Surrogate-model predictions for materials that may not exist

With ML-HSE06 with spin–orbit coupling, we obtain for Al0.625Ga0.375Sb/Hg0.25Cd0.75Te on Zn0.75Cd0.25Te(001) an estimated second layer's gap of 0.74 eV.